Approximate values from a learned model for known or invented materials (not first-principles results):

| Crystal | Symmetry | System | Theory | Remark | Result |
|---|---|---|---|---|---|
| SrSnO3–BiScO3 heterointerface on SrZr0.75Sn0.25O3(001) | - | - | an ML model of a dielectric-dependent hybrid+SOC | this method failed a lab check | hole barrier from the first layer into the second -1.30 eV |
| Sr2MgUO6 | P21/c | N on O's site | ML-r2SCAN with HSE06 band edges | further charges may be stable | transition level above valence band (0/-1) 1.86 eV |
| Ti7Sn3O20 (titanium tin oxide) | Cmmm, No. 65 | vanadium incorporated on the titanium sublattice | an ML model of the study of a defect (r2SCAN, against HSE06's band edges, with one trapped carrier's self-interaction removed) | further charges may be stable | defect's formation energy in mid-gap, under the growth that favours it -0.10 eV |
| Bi2Se3O9 | P2_1/c, No. 14 | P_Bi, Δμ at the growth limit of lowest defect ΔHf | ML-r2SCAN with HSE06 band edges | further charges may be stable | formation energy with Fermi level in mid gap 2.36 eV |
| amorphous Sc0.6Sn0.4O1.7/InP heterojunction | - | - | ML-r2SCAN with hybrid band edges | a learned potential made the glass; this method failed a lab check | electron barrier 1.10 eV |
| ZnSnP2 (zinc tin phosphide) | Pna2_1, No. 33 | V_P, Δμ at the growth limit of lowest defect ΔHf | ML-r2SCAN with HSE06 band edges | further charges may be stable | formation energy with Fermi level in mid gap 1.49 eV |
| TiAl(101) on Mo2N(001) (anti-anatase structure) | - | - | ML-r2SCAN+rVV10 | this method failed a lab check | work of separation 3.71 J/m² |
| La6Rh3Ag | P21/m | Rh migration by the interstitial mechanism, path: the easiest | ML-r2SCAN on a learned potential's paths | - | migration barrier 0.67 eV |
| Rh3As2 (rhodium arsenide) | P-4m2, No. 115 | - | ML-DFT (r2SCAN) | - | bulk modulus 187 GPa |
| LaVO4 | I41/amd | La and V on each other's sites, charge: 0 | ML-DFT (r2SCAN) | - | energy to exchange two nearby atoms 6.71 eV |
| HoSr2SbO6 | P2_1/c, No. 14 | - | ML-DFT (r2SCAN) | without LO-TO splitting | highest zone-center phonon 748 cm-1 |
| Ti(11-20)/1L-MoSSe (Se side down) junction | - | - | ML-r2SCAN+rVV10 with HSE06 band edges | this method failed a lab check | electron barrier 0.99 eV |
| Y-Zn compound Y5Zn4 | C2/m, No. 12 | (001)-oriented surface | ML-DFT (r2SCAN) | - | work function 3.08 eV |
| α-cristobalite-structured SiO2(101) covered by Os(0001) | - | - | ML-r2SCAN+rVV10 with HSE06 band edges | - | electron barrier 4.04 eV |
| face-centered cubic Pt | - | dilute S dopant | ML-DFT (r2SCAN) | - | heat of solution from its element 1.76 eV |
| orthorhombic NbB(010)/cubic C(100) stack | - | - | ML-r2SCAN+rVV10 | this method failed a lab check | work of separation 5.42 J/m² |
| Ta7PdK8O23F | P4mm, No. 99 | - | ML-DFT (r2SCAN) | - | hole mass 2.10 m_e |
| Mg3In2Se6 (magnesium indium selenide) | C2/m, No. 12 | selenium vacancy migration, ion charge: -2, path: the easiest | ML-HSE06 on a learned potential's paths | - | migration barrier 1.06 eV |
| RaGa2O4 (radium gallium oxide) | P6_322, No. 182 | - | ML-DFT (r2SCAN) | - | electron effective mass 0.35 m_e |
| Ca-In-Sn compound Ca3In2Sn | Cmmm, No. 65 | - | ML-DFT (r2SCAN) | - | shear modulus 22.1 GPa |
| Be4Sn5As4 (beryllium tin arsenide) | P4/m, No. 83 | - | ML-DD-r2SCANH with spin-orbit coupling | - | estimated band gap 0.55 eV |
| glassy HfO2–TiO2 (83 mol% HfO2, 17 mol% TiO2) | - | - | ML-r2SCAN+rVV10 | a learned potential made the glass | formation energy -3.67 eV/atom |
| In0.9375Al0.0625P–GaAs0.125Sb0.875 heterointerface on In0.125Al0.875Sb(001) | - | - | ML-HSE06+SOC | this method failed a lab check | electron barrier from the first layer into the second 0.16 eV |
| In-Pd compound In2Pd3 | Cmcm, No. 63 | (131)-oriented surface | ML-DFT (r2SCAN) | - | work function 4.53 eV |
| Hf-Nb-Zn compound HfNbZn4 | F-43m, No. 216 | - | ML-DFT (r2SCAN) | - | plasma frequency 3.29 eV |
| Ir2TaSi (iridium tantalum silicide) | Cmcm, No. 63 | (010)-oriented surface | ML-DFT (r2SCAN) | - | surface energy 2.32 J/m2 |
| Si3Al | R-3m, No. 166 | - | ML-DFT (r2SCAN) | - | shear modulus 50 GPa |
| TlS (thallium sulfide) | I4, No. 79 | V_S, Δμ at the growth limit of lowest defect ΔHf | ML-r2SCAN+rVV10 with HSE06 band edges | further charges may be stable | formation energy with Fermi level in mid gap 0.55 eV |
| CdCu4 | Cmmm | (111) surface | ML-DFT (r2SCAN) | - | work function 4.47 eV |
| cubic CaO(100)/monoclinic SrAl4O7(100) heterojunction | - | - | ML-r2SCAN+rVV10 with HSE06 band edges | - | valence offset (film less substrate) 1.04 eV |
| glassy Si17As5Se15S63 (at.%) | - | - | ML-r2SCAN+D3 | a learned potential made the glass | estimated gap without tail states 2.37 eV |
| Ca-Ga compound CaGa2 | Imma, No. 74 | (011)-oriented surface | ML-DFT (r2SCAN) | - | surface energy 0.85 J/m2 |